compound & space group & functional & plasma frequency along the direction where it is lowest [eV] \\
\hline
AuSn3Co6Zn6La24 & Cmmm & ML-DFT-r2SCAN & 1.42 \\
Mn6PTe3S2 & C2/m & ML-r2SCAN+rVV10 & 1.00 \\
Rh3Zn2BaK2 & R-3m & ML-DFT-r2SCAN & 1.43 \\
Pt2IrLa4 & C2/m & ML-DFT-r2SCAN & 2.84 \\
Zr3Ta4Si2 & Cmce & ML-DFT-r2SCAN & 2.26 \\
InAgPt & Pmc21 & ML-DFT-r2SCAN & 5.46 \\
Pt3NiSr3Ge2 & P-62m & ML-DFT-r2SCAN & 2.02 \\
Ti2PrLaTe6 & P-421m & ML-r2SCAN+rVV10 & 0.47 \\
V3CoS8 & P63mc & ML-DFT-r2SCAN & 0.61 \\
Pu6FeS4 & Cmcm & ML-DFT-r2SCAN & 0.84 \\
Y4SiGeSe2 & Immm & ML-r2SCAN+rVV10 & 1.76 \\
Li3Fe2Co6Ru & Pmmm & ML-DFT-r2SCAN & 3.53 \\
RuPt6Al & P4/mmm & ML-DFT-r2SCAN & 3.85 \\
GaMnCu2 & P4/mmm & ML-DFT-r2SCAN & 5.04 \\
SrLa4O2 & Cmcm & ML-DFT-r2SCAN & 2.13 \\
Sc2TaPbS3 & P63/mmc & ML-DFT-r2SCAN & 1.80 \\
ZrHf6Mg & Amm2 & ML-DFT-r2SCAN & 2.13 \\
Bi3Sc16YSe5N15 & Immm & ML-r2SCAN+rVV10 & 0.14 \\
Au3Mg2Ga2 & C2/m & ML-DFT-r2SCAN & 5.30 \\
CaVSr2O6 & P21/c & ML-r2SCAN+U & 0.57 \\
ScVPt2 & Immm & ML-DFT-r2SCAN & 2.04 \\
SrCa3La3B3Rh8 & Cmce & ML-DFT-r2SCAN & 2.06 \\
Zn5NiLa6 & Immm & ML-DFT-r2SCAN & 2.86 \\
Ag4Y4La3Sr2 & P2 & ML-DFT-r2SCAN & 1.24 \\
Ir4AgCrZn2Sc4 & Cmmm & ML-DFT-r2SCAN & 2.42 \\
MnMg2Sr2 & C2/c & ML-DFT-r2SCAN & 1.77 \\
Co2Lu6Ge & Immm & ML-DFT-r2SCAN & 1.25 \\
U2Ca3Ba9S8 & Cm & ML-DFT-r2SCAN & 0.38 \\
Ir2Sr2Si & Cmce & ML-DFT-r2SCAN & 1.44 \\
Sc10C3Al4 & I4/mmm & ML-DFT-r2SCAN & 1.09 \\
Ga12Y15Ca11Sr & Pmc21 & ML-DFT-r2SCAN & 0.71 \\
Au9Mo2Cu6GaLa3 & C2/m & ML-DFT-r2SCAN & 2.13 \\